Surrogate-model predictions for possibly hypothetical materials (not simulated directly).

| Formula | Method | Remark | Formation energy per atom (ΔEf) [eV per atom] |
|---|---|---|---|
| a-As13Sb18S69 | ML-r²SCAN+D3 | a learned potential made the glass | -0.07 |
| a-Si0.94Sr0.06O1.073N0.578 | ML-DFT (r2SCAN) | a learned potential made the glass | -2.18 |
| amorphous Ga47La30Sc23 oxynitride with 27% N | ML-DFT (r2SCAN) | a learned potential made the glass | -2.42 |
| a-(SrO)0.856(SiO2)0.113(Sc2O3)0.031 | ML-DFT (r2SCAN) | a learned potential made the glass | -2.96 |